# Neural-network predictions (not simulated directly)

With ML-DFT (PBEsol), we obtain for YHf3 (Pm-3m, No. 221) an electrical resistivity at 300 K of 53 micro-ohm cm.
With an ML model of a dielectric-dependent hybrid + spin-orbit coupling, we obtain for the interface of Ba0.5Pb0.5HfO3 with La0.5Bi0.5Al0.25Sc0.75O3 grown on Ca0.5Pb0.5SnO3(001) (remark: this method failed a lab check) a ΔEc (La0.5Bi0.5Al0.25Sc0.75O3 relative to Ba0.5Pb0.5HfO3) of 0.0 eV.